Estimates, from a fitted model

For each compound: ML-estimated volume per atom [Å³]; ML-estimated coefficient of thermal conductivity [W/(m K)]; ML-estimated Debye temperature [K]; ML-estimated linear thermal expansion coefficient [10⁻⁶/K]
Au(ErCl6)2 27.9 1.0 142 27.1
SrNi3Ti4O12 10.27 2.9 629 9.8
NaCo0.95Cu0.05Br3 27.0 1.0 147 27.7
Sr3Nb6Sn4O26 13.47 2.2 420 6.8
Rb2Hf7Cl18 24.8 1.6 186 23.0
SnC5O2Br4H6Cl 17.35 1.0 169 28.3
Pnma CeNi5As3 14.48 4.2 339 13.7
FeH5NaNCl2O2 12.23 1.5 332 20.7